Values estimated by a neural network for known or invented materials

Task: estimate the ML-r2SCANh result for Ra9Sc7O16F7 [I4/mmm].
Answer: electronic permittivity 3.57

Task: estimate the ML-r2SCAN and r2SCAN+rVV10 result for Mg3Se2S [Cc].
Answer: electronic permittivity 4.10

Q: What does ML-r2SCAN give for CdSbSe2F [P-1]?
A: The electronic permittivity by r2SCAN is 7.50.

Q: What does ML-HSE06 give for Bi2Sc2Ga2O9 [Pbam]?
A: The electronic permittivity is 4.16.

Q: What does ML-HSE06 give for Ba3TiSiO7 [P4/nmm]?
A: The electronic permittivity is 3.68.

Task: estimate the ML-r2SCAN+U and HSE06 result for KMn2O(HPO4)(PO4) [P21/m].
Answer: electronic permittivity 3.11

Q: What does ML-HSE06 give for Na3NpBiTe6P [C2/m]?
A: The electronic permittivity is 10.1.

Task: estimate the ML-HSE06, on the structure from r2SCAN+rVV10 result for CaScCu2BSe5 [Cmc21].
Answer: electronic permittivity in HSE06 7.23

Q: What does ML-r2SCAN and r2SCAN+rVV10 give for laurionite-type barium hydroxide iodide?
A: The electronic permittivity is 3.38.

Q: What does ML-r2SCAN and HSE06 give for Ga12O17 [P63mc]?
A: The electronic permittivity is 3.77.

Task: estimate the ML-HSE06 result for LuBi7Ti16O44 [P1].
Answer: electronic permittivity 5.37

Q: What does ML-HSE06 give for ZnCdSi2Sb4 [I-4]?
A: The electronic permittivity is 13.2.

Task: estimate the ML-HSE06 result for Gd4Sc2C3O15 [P-1].
Answer: electronic permittivity 3.57

Q: What does ML-r2SCAN give for HfMgZr2Be2ZnSe10 [P-1]?
A: The electronic permittivity by r2SCAN is 8.6.

Q: What does ML-r2SCAN and HSE06 give for CaOsF6 [R-3]?
A: The electronic permittivity is 2.18.

Q: What does ML-HSE06 give for AgSb(AsO4)2 [R-3]?
A: The electronic permittivity is 3.24.

Q: What does ML-r2SCAN give for Gd2MgS4 [Fd-3m]?
A: The electronic permittivity is 5.08.

Q: What does ML-r2SCAN give for ScAlIrO6 [P-31c]?
A: The electronic permittivity by r2SCAN is 8.3.

Task: estimate the ML-HSE06 result for BaCaCrMoO6 [R-3].
Answer: electronic permittivity 5.71

Q: What does ML-r2SCAN give for CaZnS2 [I-42d]?
A: The electronic permittivity by r2SCAN is 4.55.

Task: estimate the ML-r2SCAN result for K3WO3(PO4) [C2/m].
Answer: electronic permittivity 2.57

Task: estimate the ML-r2SCAN result for Mg2HfO4 [Imma].
Answer: electronic permittivity by r2SCAN 3.35

Q: What does ML-r2SCAN give for YZn4O(BO3)3 [Cm]?
A: The electronic permittivity is 3.21.

Q: What does ML-r2SCAN give for Sr2P6O17 [P21]?
A: The electronic permittivity is 2.47.